Read every value below as a machine-learned estimate of what the stated method would give, not as a calculation or measurement. Some random noise has been added.

Surrogate r²SCAN | Ga(010) on NiSi₂(110) (fluorite type) with a sheet density of 7.8e14 Cr atoms per cm² between them (remark: not checked against measurements) | work of separation after relaxation | 2.4 J/m^2
The surrogate r²SCAN relaxed work of adhesion for the Cr(110)/MgO(001) (rock salt type) stack with H at a coverage of 0.17 ML between the layers (remark: not checked against measurements) is 1.01 J/m^2.
According to surrogate r2SCAN+rVV10, the impurity-modified work of separation for the interface between CuAu(101) and NaF(001) (rock salt type) containing 11.2 Mg atoms per square nanometre (remark: this method failed a lab check: a work of adhesion's change between two substrates) equals about 0.5 J/m^2.
The relaxed separation work (lower of the values for leaving the impurity on the film or on the substrate) obtained with surrogate r²SCAN for the Nb(110)/HfSiO₄(101) (zircon type) stack with Si at an areal density of 6.9 nm^-2 between the layers (remark: not checked against measurements) is 0.7 J/m^2.
For Ta(110) in contact with Al₂O₃(11-20) (corundum structure) across an interface containing 2.8 atoms/nm² of C (remark: not checked against measurements), the surrogate r²SCAN relaxed work of separation (cost per unit area of detaching the film, with the impurity on the more favourable face) is 1.5 J/m^2.
Checked the surrogate r2SCAN+rVV10 work of adhesion (energy per area to part the interface into relaxed surfaces, leaving the impurity where the energy is lower) for CuAu(101)/WSi₂(101) (molybdenum disilicide type) with Al at a coverage of 0.69 ML between film and substrate (remark: this method has passed no lab check, and failed one on pairs that react) and got 3.17 J/m^2.
If surrogate r²SCAN is used for Al(111) bonded to Hf-ended HfB₂(0001) (aluminium diboride type) with an amount of N equivalent to 2/3 ML in between (remark: not checked against measurements), the resulting separation energy per unit area (after relaxation, impurity kept on the side that minimizes the energy) is about 2.37 J/m^2.
As for Ir(111) in contact with LaPO₄(001) (monazite type) across an interface containing H at 0.79 monolayer coverage (remark: not checked against measurements), the relaxed separation work (lower of the values for leaving the impurity on the film or on the substrate) with surrogate r²SCAN comes out at 0.2 J/m^2.
Applied to Rh(001) on PtCoO₂(01-12) (delafossite type) with S at 2.3 atoms per nm² where the two meet (remark: not checked against measurements), surrogate r²SCAN gives the work of separation as 1.6 J/m^2.
The table lists the surrogate r²SCAN separation energy per unit area (after relaxation, impurity kept on the side that minimizes the energy) for Co(0001)/Al-ended Ti₂AlC(0001) (211 MAX type) with S at a dose of 6.9e14 cm^-2 between film and substrate (remark: not checked against measurements) as 0.95 J/m^2.
The short answer is that the surrogate r2SCAN+rVV10 relaxed separation work for Cd(0001) on Ti₂N(110) (anti-rutile type) with a sheet density of 3.6e14 S atoms per cm² between them (remark: this method has passed no lab check, and failed one on pairs that react) is 1.36 J/m^2.
Within surrogate r²SCAN, the relaxed adhesion energy (work per area to split the interface, minimized over which surface keeps the impurity) for In(101) in contact with HfO₂(100) (polar orthorhombic hafnia structure) across an interface containing B at an areal density of 2.6 nm^-2 (remark: not checked against measurements) comes to 0.6 J/m^2.
For a layer of Cu(111) on a substrate of NiSi(011) (MnP type) with P at 11.3 atoms per nm² sandwiched between them (remark: this method has passed no lab check, and failed one on pairs that react), we find the surrogate r2SCAN+rVV10 relaxed interfacial work of separation to be 1.7 J/m^2.
Using surrogate r²SCAN, we find that the relaxed separation work for the Au(111)/TaSi₂(10-11) (C40 type) boundary decorated with an amount of N equivalent to 0.60 ML (remark: not checked against measurements) is 1.0 J/m^2.
The surrogate r²SCAN functional places the work of adhesion (energy per area to part the interface into relaxed surfaces, leaving the impurity where the energy is lower) for Ni(111) bonded to LaOBr(001) (matlockite type) with 1.0e15 atoms/cm² of S in between (remark: not checked against measurements) at about 0.00 J/m^2.
For NiAl(110) deposited over 11.4 N atoms per square nanometre on TiC(110) (rock salt type) (remark: not checked against measurements), surrogate r²SCAN gives the work of separation (relaxed, with the impurity staying on whichever surface gives the lower energy) as 2.0 J/m^2.
The surrogate r2SCAN+rVV10 value of the work of separation (relaxed separated slabs minus the joined interface, per unit area, with the impurity on its preferred side) for Pt(111) on HfO₂(001) (baddeleyite structure) with Ti at a dose of 1.3e15 cm^-2 where the two meet (remark: this method failed a lab check: a work of adhesion's change between two substrates) is about 2.8 J/m^2.
